Compound  Space group  Functional  Bare conduction-electron plasma energy E$_p$ [eV]
Zn$_3$Au$_9$Na  #12  ML-r²SCAN  6.13
ZnCrRhPt  F-43m  ML-r²SCAN  3.13
Ir$_2$Mo$_5$Fe$_2$Mn$_3$Ta$_6$  #71  ML-r²SCAN  2.87
SnGaAu$_3$  #12  ML-r²SCAN  5.90